Within ML-r²SCAN with HSE06 band edges, a TiB₂/GaN (0001) Schottky junction (remark: this method failed a lab check) is found to have an electron barrier of 1.43 eV.
Within ML-r²SCAN with HSE06 band edges, a Sc₂Pt/3C-SiC (001) Schottky junction (remark: this method failed a lab check) is found to have an electron barrier of 0.29 eV.
Within ML-r²SCAN with HSE06 band edges, a Nb₃Sn/CdZnTe₂ (001) Schottky junction (remark: this method failed a lab check) is found to have an electron barrier of 0.84 eV.
a TiNi/CdS (0001̄) Schottky junction was studied in ML-r²SCAN with HSE06 band edges (remark: this method failed a lab check), where its electron barrier equals 0.32 eV.
Within ML-r²SCAN with HSE06 band edges, a TaNi₂/Ga₂AsP (001) Schottky junction (remark: this method failed a lab check) is found to have an electron barrier of 1.05 eV.
Within ML-r²SCAN with HSE06 band edges, a Ru₂P/ZnS (001) Schottky junction (remark: this method failed a lab check) is found to have an electron barrier of 1.42 eV.
Within ML-r²SCAN with HSE06 band edges, LaRu2 on H-terminated diamond(001) (remark: this method failed a lab check) is found to have an electron barrier of 3.09 eV.
Within ML-r²SCAN with HSE06 band edges, a ZrB₂/β-Ga₂O₃ (2̄01) Schottky junction (remark: this method failed a lab check) is found to have an electron barrier of -0.11 eV.
CaAl2 on AlGaAs2(001) was studied in ML-r²SCAN with HSE06 band edges (remark: this method failed a lab check), where its electron barrier equals 0.57 eV.
Within ML-r²SCAN with HSE06 band edges, a Na/O-terminated diamond (001) Schottky junction (remark: this method failed a lab check) is found to have an electron barrier of 4.10 eV.
a PdGa₅/CdS (0001̄) Schottky junction was studied in ML-r²SCAN with HSE06 band edges (remark: this method failed a lab check), where its electron barrier equals 0.14 eV.
a CuS₂/ZnO (0001̄) Schottky junction was studied in ML-r²SCAN with HSE06 band edges (remark: this method failed a lab check), where its electron barrier equals 1.21 eV.
BaSi6 on β-Ga2O3(-201) was studied in ML-r²SCAN with HSE06 band edges (remark: this method failed a lab check), where its electron barrier equals -0.38 eV.
Within ML-r²SCAN with HSE06 band edges, a CaSi/AlN (0001̄) Schottky junction (remark: this method failed a lab check) is found to have an electron barrier of 3.01 eV.
Within ML-r²SCAN with HSE06 band edges, a HfW₂/Si (001) Schottky junction, with Pt segregated at the interface (remark: this method failed a lab check) is found to have an electron barrier of 0.45 eV.
a TiIr/Ga₂AsSb (110) Schottky junction was studied in ML-r²SCAN with HSE06 band edges (remark: this method failed a lab check), where its electron barrier equals 0.02 eV.
a VP/α-Ga₂O₃ (0001) Schottky junction was studied in ML-r²SCAN with HSE06 band edges (remark: this method failed a lab check), where its electron barrier equals 0.81 eV.
W on F-terminated diamond(111) was studied in ML-r²SCAN with HSE06 band edges (remark: this method failed a lab check), where its electron barrier equals 0.96 eV.
an Y₅Sn₃/H-terminated diamond (110) Schottky junction was studied in ML-r²SCAN with HSE06 band edges (remark: this method failed a lab check), where its electron barrier equals 4.29 eV.
an Er/α-Ga₂O₃ (0001) Schottky junction was studied in ML-r²SCAN with HSE06 band edges (remark: this method failed a lab check; 4f levels left out), where its electron barrier equals -0.01 eV.
TiIr on BP(001) was studied in ML-r²SCAN with HSE06 band edges (remark: this method failed a lab check), where its electron barrier equals 1.00 eV.
Within ML-r²SCAN with HSE06 band edges, a Rh₂P/InAs (110) Schottky junction (remark: this method failed a lab check) is found to have an electron barrier of -0.43 eV.
Within ML-r²SCAN with HSE06 band edges, a Nb₂Se₃/CdSe (0001) Schottky junction (remark: this method failed a lab check) is found to have an electron barrier of 0.00 eV.
Within ML-r²SCAN with HSE06 band edges, Fe3Si on Si(110), with segregated Zr (remark: this method failed a lab check) is found to have an electron barrier of 0.36 eV.
Within ML-r²SCAN with HSE06 band edges, a CaAu₅/Cd₂SeTe (001) Schottky junction (remark: this method failed a lab check) is found to have an electron barrier of -0.21 eV.
a PtGe/AlAs (110) Schottky junction was studied in ML-r²SCAN with HSE06 band edges (remark: this method failed a lab check), where its electron barrier equals 0.99 eV.
Within ML-r²SCAN with HSE06 band edges, an Er/3C-SiC (001) Schottky junction (remark: this method failed a lab check; 4f levels left out) is found to have an electron barrier of 0.41 eV.
NbNi3 on InAlAs2(001) was studied in ML-r²SCAN with HSE06 band edges (remark: this method failed a lab check), where its electron barrier equals 0.62 eV.
Within ML-r²SCAN with HSE06 band edges, a Mg₂Au/CdZnTe₂ (001) Schottky junction (remark: this method failed a lab check) is found to have an electron barrier of 0.38 eV.
a La₃In/β-Ga₂O₃ (100) Schottky junction was studied in ML-r²SCAN with HSE06 band edges (remark: this method failed a lab check), where its electron barrier equals 0.06 eV.
NbRh3 on InAlP2(001) was studied in ML-r²SCAN with HSE06 band edges (remark: this method failed a lab check), where its electron barrier equals 1.06 eV.
Within ML-r²SCAN with HSE06 band edges, a ZrZn₂/Si (001) Schottky junction, with Ag segregated at the interface (remark: this method failed a lab check) is found to have an electron barrier of 0.30 eV.